Neural-network predictions for materials that may not exist (not calculations).

Within ML-r²SCAN, Li₂CdSnTeS₃ [C2] (temperature: 300) is found to have an isotope-pure κph at T = 300 K, averaged over directions (BTE, r2SCAN) of 3.9 W m⁻¹ K⁻¹.
BaGeSe₂ [C2/c] was studied in ML-r²SCAN+rVV10, where its hole mass equals 1.56 m_e.
Within ML-r²SCAN, Mg₄Nb₃Ni₈Ag₃Rh₁₂ [R3̄m] is found to have a modulus of elasticity in shear of 77 GPa.
bilayer FeBi2Se4 was studied in ML-r²SCAN+rVV10 (remark: this method failed a lab check), where its interfacial work of separation equals 0.303 J/m^2.
Within ML-HSE06, the point defect Hg_S in mercury beryllium sulfide HgBe₂S₃ [Fdd2] (remark: further charges may be stable) is found to have a (+/0) CTL above the VBM of 2.17 eV.
the silver magnesium fluoride AgMgF₃ [Pnma] was studied in ML-HSE06, where its electronic contribution to the dielectric constant equals 2.45.
monolayer GeS on a Re (0001) electrode was studied in ML-r²SCAN+rVV10, where its unrelaxed work of separation W_sep equals 2.74 J/m^2.
Mg₃B₄O [R3̄m] was studied in ML-GGA-PBEsol, where its bulk resistivity at room temperature equals 14.4 uOhm cm.
Within an ML model of a learned potential, a-Si₀.₅₇Y₀.₃₂Al₀.₁₁O₁.₇₈ is found to have a specific mass of 3.27 g/cm³.
Within ML-r²SCAN, intermetallic Y₂Cu₁₆Zn [P4/nmm] is found to have a ΔHf of -0.12 eV/atom.
Within ML-r²SCAN, the point defect V_U⁰ in uranium cadmium boride UCd₃B [P4mm] (U-rich growth conditions) is found to have a formation energy E_f of 2.64 eV.
Mg₄As₂O [I4/mmm] was studied in ML-r²SCAN+rVV10, where its modulus of elasticity in shear equals 57 GPa.